All values below are estimates from a machine-learned model of what the named method would give, not calculations or measurements. Some random noise has been added.

Using ML-predicted HSE06, we find that the neutral-pair binding energy (positive when the pair is more stable than its separate neutral parts) for an added Al atom on top of the layer and a single Cl adatom in adjacent positions in the monolayer MoS2 lattice is 4.14 eV.
The association energy (energy released on pairing, with all species neutral) obtained with ML-predicted HSE06 for one In atom in place of a host Zr atom with an extra Al atom between lattice sites as its nearest neighbour in monoclinic ZrO2 is about 5.1 eV.
In ML-predicted r2SCAN, the segregation energy (energy change on moving the dopant from inside the semiconductor to its most stable interface site) associated with the ZrC/Si(110) interface with substitutional S on the Si site (remark: an idealized interface) is -2.49 eV.
The ML-predicted r2SCAN result for the relaxed work of separation (impurity left on the energetically preferred surface) of a film of Ga(010) on ZrC(001) (rock salt structure) with 4.0 atoms of S per square nanometre at the interface (remark: not checked against measurements) is about 0.8 J/m².
For a pair of adjacent defects in monolayer MoS2 comprising the S vacancy and the Mn_Mo substitutional defect, the association energy (energy released on pairing, with all species neutral) at the ML-predicted HSE06 level of theory is 2.52 eV.
[ML-predicted HSE06] The attachment energy (one extra neutral interstitial joining a neutral cluster, positive if bound) for Ta at an interstitial site bound to the dopant-decorated vacancy In3V in germanium is 1.65 eV.
Applied to the nearest-neighbour pair of Bi on the S sublattice and an adsorbed N atom in monolayer WS2, ML-predicted HSE06 gives the neutral-pair binding energy (positive when the pair is more stable than its separate neutral parts) as about 0.0 eV.
In ML-predicted r2SCAN, the relaxed separation energy per unit area associated with Ni(001) on polar orthorhombic hafnia-type ZrO2(100) with B impurities at 7.8e14 cm⁻² trapped beneath the film (remark: not checked against measurements) is 1.19 J/m2.
The ML-predicted r2SCAN value of the segregation energy (dopant energy at the best interface site minus that inside the semiconductor) for the N interstitial at an interface site in the Ca/Si(110) stack (remark: an idealized interface) is -3.1 eV.
Checked the ML-predicted r2SCAN interfacial segregation energy for interstitial vanadium where amorphous Al2Ti2O7 meets Si(001) (remark: an idealized interface; a learned potential made the glass) and got -0.5 eV.
In ML-predicted r2SCAN, the relaxed adhesion energy (work per area to split the interface, minimized over which surface keeps the impurity) associated with Rh(111) deposited over 6.6e14 atoms/cm² of Mg on rhombohedral perovskite-type LaAlO3(10-14) (remark: not checked against measurements) is 1.33 J/m2.
The ML-predicted HSE06 number for the pairwise binding energy of a pair of adjacent defects in silicon comprising S occupying one Si site and a single Cl atom replacing Si (remark: all defects neutral) is 2.50 eV.
The interstitial detachment energy (cost of moving the added interstitial far from the cluster, all species neutral) for the Al interstitial attached to a complex of one vacancy and three S on adjoining lattice sites in silicon, according to ML-predicted HSE06, is 2.6 eV.
In ML-predicted HSE06, the pair binding energy (energy of the isolated neutral defects minus that of the neutral pair) associated with an extra C atom between lattice sites adjacent to substitutional Hf in germanium is 1.83 eV.
Based on ML-predicted r2SCAN, the relaxed separation work for a film of In(101) on TeO2(101) (paratellurite structure) with H at a dose of 1.2e15 cm^-2 at the interface (remark: not checked against measurements) is estimated at 0.2 J/m2.
